Neural-network predictions for possibly hypothetical materials:

compound; symmetry; functional; result
SrSnS2; R-3m; ML-r2SCAN+rVV10, without spin-orbit coupling, averaged at 300 K; avg. mh* 0.47 m₀
K4ZnU3O12; P2_1/m; ML-r2SCAN; effective mass of a hole (m*h) 3.5 m₀